Neural-network predictions for known or invented materials (not simulated directly).

With ML-r2SCAN+rVV10 with HSE06 band edges, we obtain for a P dopant on an O site (PO) in PdO2 (palladium dioxide) [Ama2] (remark: further charges may be stable) a transition level above valence band (0/-1) of 1.56 eV. With ML-HSE06, we obtain for C2H3N5O2 [P-1] an estimated band gap of 3.92 eV. With ML-r2SCAN+U, we obtain for FeV6Nb3O24 [R3] a shear modulus of 32.2 GPa. With ML-r2SCAN, we obtain for amorphous SiO2/HfO2 with an oxide layer of 75% Pr and 25% In (remark: a learned potential made the glass; this method failed a lab check; the HfO2 is largely crystalline) a threshold shift of -0.521 V. With ML-r2SCAN+rVV10 with HSE06 band edges, we obtain for P41212 MgAs4(101) on Fm-3m PbSe(111) a valence offset (film less substrate) of -0.38 eV. With ML-r2SCAN+rVV10, we obtain for amorphous Si85Y15 oxynitride with 72% N (remark: a learned potential made the glass) a Young's modulus of 182 GPa. Calculations on TiTaSi2As2 [P4mm] with ML-r2SCAN yield a plasma frequency of 3.54 eV. Calculations on β-Al0.75In0.25GaO3/β-Al0.5Ga1.5O3 on β-Al0.25Ga1.75O3(010) with an ML model of a dielectric-dependent hybrid+SOC (remark: this method failed a lab check) yield a hole barrier from the first layer into the second of -0.04 eV. With ML-r2SCAN+rVV10, we obtain for Mn17H14BrNO [P21] a formation energy of -0.22 eV/atom. With ML-r2SCAN+rVV10 with HSE06 band edges, we obtain for Fm-3m Cu(100) on Fm-3m SrF2(111) (remark: this method failed a lab check) an electron barrier of 3.21 eV. Calculations on Al solute in Ta at 700 K with ML-r2SCAN yield a free energy of segregation to grain boundaries of -0.63 eV. With ML-r2SCAN+rVV10, we obtain for amorphous Hf52Zr48 oxynitride with 46% N (remark: a learned potential made the glass) a Young's modulus of 157 GPa. With ML-r2SCAN+rVV10 with HSE06 band edges, we obtain for Ti3AlC(100) [Pm-3m] deposited on CaO2(001) [I4/mmm] (remark: this method failed a lab check) an electron barrier of 2.64 eV. Calculations on Sn diffusion via vacancies in TaSnAs [Fddd] (path: the easiest) with ML-r2SCAN on a learned potential's paths yield a migration barrier of 0.79 eV. Calculations on Zr and Si on each other's sites in Zr2Si [I4/mcm] (charge: 0) with ML-r2SCAN yield an energy to exchange two nearby atoms of 4.65 eV. With ML-r2SCAN with HSE06's shift, we obtain for glassy Al28.3Bi14.6O42.9N14.3 (remark: a learned potential made the glass; this method failed a lab check) an estimated Tauc gap of 3.28 eV. Calculations on YHfBr7 [P2_1] with ML-r2SCAN yield an electronic permittivity by r2SCAN of 3.55. With ML-HSE06+SOC, we obtain for In0.1875Ga0.8125Sb/Hg0.1875Cd0.125Mg0.6875Se on InP(001) (remark: this method failed a lab check) an electron barrier from the first layer into the second of -0.36 eV. With ML-r2SCAN+rVV10 with HSE06 band edges, we obtain for Ir(111) deposited on CaO(110) an electron barrier of 2.60 eV. With ML-r2SCAN+rVV10, we obtain for Tl2MoI6 [Fm-3m] a formation energy of -0.47 eV/atom. Calculations on amorphous Sb53As7Te34Si6 with ML-r2SCAN+D3 (remark: a learned potential made the glass) yield a formation energy of 0.03 eV/atom. Calculations on K4NaCe3O8 [R-3m] with ML-r2SCAN+U yield a formation energy of -2.78 eV/atom. With ML-r2SCAN, we obtain for La2Au3Ag [Imm2] a formation energy of -0.76 eV/atom. Calculations on HfZrSb [P4/nmm] with ML-r2SCAN yield a formation energy of -0.67 eV/atom. With ML-r2SCAN, we obtain for LaAcO3 [P2_1/m] a mean lattice thermal conductivity with one isotope of each element at 300 K by the Boltzmann equation in r2SCAN of 5.1 W/(m K). With ML-r2SCAN, we obtain for the (113) face of AcIn6 [P4/mmm] a work function of 3.85 eV. With ML-r2SCAN, we obtain for Ta3Ru on amorphous SiO2 (remark: a learned potential made the glass; this method failed a lab check) an effective work function of 4.05 eV. With ML-r2SCAN, we obtain for Zn6Fe4Ag5Pd6Pt9 [P-3m1] a shear modulus of 52 GPa. Calculations on HfW2 on In2AsP(001) with ML-r2SCAN with HSE06 band edges (remark: this method failed a lab check) yield an electron barrier of -0.05 eV. With ML-r2SCAN, we obtain for the (001) surface of NaSbS2 [C2/c] a surface energy of 0.23 J/m2. With ML-r2SCAN, we obtain for LiRhAl2 [Cmcm] an estimated band gap of 0.00 eV. With ML-r2SCAN, we obtain for glassy Si19.3Al15.4Hf4.7O39.4N21.2 (remark: a learned potential made the glass) a static dielectric constant of 8.8.